All results below come from a machine-learned surrogate that estimates what the named method would give; none is a calculation or measurement. Some random noise has been added.

The short answer is that the estimated DFT-HSE06 pair binding energy (neutral pair from neutral constituents, positive if bound) for S replacing O adjacent to Mo replacing Si in zircon-type ZrSiO<sub>4</sub> is 1.4 eV.
Going by estimated DFT-HSE06, the association energy for neutral defects (> 0 is attractive) for interstitial Li complexed with Ti at the B position in c-BN should be about 1.2 eV.
The estimated DFT-HSE06 number for the binding energy E_b for neutral pair from neutral constituents (energy released on pairing) of Bi on B's site next to P on N's site in BN (F-43m) is -0.6 eV.
With the estimated DFT-HSE06 functional, the binding energy (neutral defects, energy cost of separating the pair) for F on O's site next to interstitial Mn in β-Ga2O3 (C2/m) works out to -0.23 eV.
Modelling interstitial Al next to interstitial Fe in rutile SnO2 (P42/mnm) with estimated DFT-HSE06, one finds that the binding energy of the complex (neutral pair from neutral constituents, positive means attraction) is about -0.43 eV.
Question: For a complex of B replacing Zn and a Pt interstitial in zinc-blende ZnS (#216), what is the pair binding energy (neutral pair from neutral constituents, isolated defects minus complex) in estimated DFT-HSE06? Answer: 1.8 eV.
The predicted binding energy (positive if they attract) (between neutral defects) for a Cr interstitial complexed with a C interstitial (Cr_i–C_i) in zinc-blende ZnS, using estimated DFT-HSE06, is 4.5 eV.
We report the estimated DFT-HSE06 binding energy (positive if they attract) (between neutral defects) for the As<sub>N</sub>–Mo<sub>i</sub> complex in gallium nitride (GaN) as about 1.1 eV.
For the (Pd_Ti–Cuᵢ) defect complex in anatase titanium dioxide (I4₁/amd), we find the estimated DFT-HSE06 E_bind (positive = bound) for neutral defects to be 3.06 eV.
According to estimated DFT-HSE06, the pairing energy for neutral pair from neutral constituents (positive if bound) for a Si–Cr defect pair (Si_Zn–Cr_In) in InGaZnO4 (IGZO) (P2/m, an ordered alloy) equals about 0.2 eV.
For the binding energy (positive if they attract) (between neutral defects) of N on the As site complexed with Y on the B site in zinc-blende BAs, estimated DFT-HSE06 yields about 3.18 eV.
The entry for Br on As's site next to Sn on Ga's site in CuAu-I ordered InGaAs2 (P-4m2, an ordered alloy) records the estimated DFT-HSE06 binding energy (positive if they attract) (between neutral defects) as 0.0 eV.
The table lists the estimated DFT-HSE06 binding energy (positive if they attract) (between neutral defects) for the W_i-Au_i associate in monoclinic ZrO2 as 3.1 eV.
We consider a Cu interstitial defect next to a Co interstitial defect in tungstenite (WS2) (P63/mmc, #194), for which the estimated DFT-HSE06 binding energy (positive if they attract) (between neutral defects) is 0.5 eV.
Density functional theory with estimated DFT-HSE06 puts the pair binding energy for neutral defects (isolated defects minus complex) for B incorporated on the La sublattice paired with Pt incorporated on the Al sublattice in rhombohedral LaAlO₃ at 0.4 eV.
